Estimated by a model fitted to DFT

compound & method & remark & work of separation [J/m²] \\
\hline
Fd-3m NdPt2(110) on Pnma GdGaO3(100) & ML-estimated r2SCAN+rVV10 & this method failed a lab check: work of separation & 2.14 \\
TiH$_{2}$ (101) grown on Nd (0001) & ML-estimated r2SCAN+rVV10 & - & 1.85 \\
NaTaO$_{3}$ (010)/Cd (0001) interface & ML-estimated r2SCAN+rVV10 & this method failed a lab check: a work of adhesion's change between two substrates & 0.45 \\
V$_{3}$Sn (110) grown on Ga (111) & ML-estimated r2SCAN+rVV10 & - & 4.6 \\
MgO (001)/Pt (001) interface & ML-estimated r2SCAN+rVV10 & this method failed a lab check: a work of adhesion's change between two substrates & 1.12 \\
ScB$_{2}$ (10$\bar{1}$1) grown on Th (100) & ML-estimated r2SCAN+rVV10 & - & 2.63 \\
BaCu$_{2}$S$_{2}$ (001) grown on Y$_{2}$SiO$_{5}$ (11$\bar{1}$) & ML-estimated r2SCAN+rVV10 & - & 1.32 \\
PtS (001) grown on MnF$_{2}$ (100) & ML-estimated r2SCAN+rVV10 & - & 0.46 \\
Co$_{2}$MnGa (100) grown on Ta$_{3}$N$_{5}$ (001) & ML-estimated r2SCAN+rVV10 & this method failed a lab check: work of separation & 2.85 \\
Immm CsS(011) on P21 HfZrO4(10-2) [ferroelectric hafnia (210)] & ML-estimated r2SCAN+rVV10 & - & 1.01 \\
HfSe$_{3}$ (001) grown on Sr$_{3}$P$_{2}$O$_{8}$ (0001) & ML-estimated r2SCAN+rVV10 & - & 0.27 \\
Ni$_{2}$Si (100) grown on TaSb$_{2}$ (10$\bar{1}$) & ML-estimated r2SCAN+rVV10 & - & 2.22 \\
MoSi$_{2}$ (001) grown on Li$_{3}$Sb (100) & ML-estimated r2SCAN+rVV10 & this method failed a lab check: work of separation & 1.59 \\
Cr$_{3}$C (001) grown on Pt$_{2}$Ge (10$\bar{1}$0) & ML-estimated r2SCAN+rVV10 & - & 4.69 \\
Al (110) grown on Ag$_{2}$BaSnS$_{4}$ (001) & ML-estimated r2SCAN+rVV10 & this method failed a lab check: work of separation & 0.94 \\
TaB (010) grown on ZrOS (110) & ML-estimated r2SCAN+rVV10 & this method failed a lab check: work of separation & 2.58 \\
NiS (11$\bar{2}$0) grown on CoAl (110) & ML-estimated r2SCAN+rVV10 & - & 2.31 \\
WSi$_{2}$ (110) grown on ScPd$_{3}$ (110) & ML-estimated r2SCAN+rVV10 & - & 3.91 \\
BaO$_{2}$ (001) grown on Ga$_{2}$Se$_{3}$ (010) & ML-estimated r2SCAN+rVV10 & - & 0.53 \\
Fm-3m Ir(100) on I4/mmm Pt2Si(112) & ML-estimated r2SCAN+rVV10 & - & 4.36 \\
Cu (100) grown on Nb$_{2}$B$_{3}$ (111) & ML-estimated r2SCAN+rVV10 & - & 3.31 \\
Pnma HfSi(001) on C2/m Y2Si2O7(110) & ML-estimated r2SCAN+rVV10 & this method failed a lab check: work of separation & 1.27 \\
rhombohedral LaAlO$_{3}$ (01$\bar{1}$2) grown on Gd$_{3}$NbO$_{7}$ (010) & ML-estimated r2SCAN+rVV10 & - & 3.07 \\
YCo$_{5}$ (0001) grown on Ti (0001) & ML-estimated r2SCAN+rVV10 & - & 5.32 \\
Mo$_{5}$Si$_{3}$ (101) grown on ZrW$_{2}$ (111) & ML-estimated r2SCAN+rVV10 & - & 5.54 \\
NiGe (101) grown on VB (010) & ML-estimated r2SCAN+rVV10 & - & 4.37 \\
Nb$_{3}$Au (100) grown on TaN (10$\bar{1}$1) [P$\bar{6}$2m] & ML-estimated r2SCAN+rVV10 & - & 3.95 \\
ScNi$_{2}$ (110) grown on Au (111) & ML-estimated r2SCAN+rVV10 & - & 3.4 \\
SrS$_{2}$ (112) grown on As$_{2}$S$_{3}$ (010) & ML-estimated r2SCAN+rVV10 & - & 0.51 \\
Ti(0001) on KCl(110) (rock salt structure) & ML-estimated r2SCAN+rVV10 & this method failed a lab check: a work of adhesion's change between two substrates & 0.75 \\
VN (100) grown on LaBi (100) & ML-estimated r2SCAN+rVV10 & - & 1.09 \\
TaN-terminated ε-TaN-structured TaN (11$\bar{2}$1)/Y (0001) interface & ML-estimated r2SCAN+rVV10 & this method has passed no lab check, and failed one on pairs that react & 3.25 \\